Surrogate-model predictions

crystal  method  remark  work of separation [J/m²]
Pd₁₃Te₃(100) on TbAs(100)  ML-estimated r²SCAN+rVV10  -  2.1
ScGe₂(010) on Ir₃Si(101)  ML-estimated r²SCAN+rVV10  -  3.8
VIr₃(100) on Sm(0001)  ML-estimated r²SCAN+rVV10  -  4.3
CoSi₂(111) covered by La(001)  ML-estimated r²SCAN+rVV10  this method has passed no lab check, and failed one on pairs that react  3.3
hexagonal NbN(10-10) on NiAs(10-11)  ML-estimated r²SCAN+rVV10  -  1.7
ScNi₂(111) on monoclinic MoO₂(10-1)  ML-estimated r²SCAN+rVV10  -  3.4
cubic La(110) on PrOCl(001)  ML-estimated r²SCAN+rVV10  this method failed a lab check: work of separation  0.6
PbF₂(111) covered by Bi(0001)  ML-estimated r²SCAN+rVV10  this method failed a lab check: a work of adhesion's change between two substrates  0.3
NaI(110) on cubic PbTiO₃(110)  ML-estimated r²SCAN+rVV10  -  0.5
ReO₃(110) covered by Co(0001)  ML-estimated r²SCAN+rVV10  this method has passed no lab check, and failed one on pairs that react  1.5
P63/mmc AlTi4N3(0001) on R-3m RbTmS2(0001)  ML-estimated r²SCAN+rVV10  this method failed a lab check: work of separation  0.4
P-6m2 ZrTe(10-11) on R-3c Ba3W2O9(01-12)  ML-estimated r²SCAN+rVV10  this method failed a lab check: work of separation  1.2
TiSi₂(010) (Cmcm) on InNbO₄(010)  ML-estimated r²SCAN+rVV10  this method failed a lab check: work of separation  2.6
TiSb₂(101) on Ru(10-10)  ML-estimated r²SCAN+rVV10  -  3.6
V(110) on Zn₂SnO₄(010) [spinel (110)]  ML-estimated r²SCAN+rVV10  this method failed a lab check: work of separation  4.8
Pmmn CuTe(001) on I4/mmm Ca4As2O(001)  ML-estimated r²SCAN+rVV10  this method failed a lab check: work of separation  0.5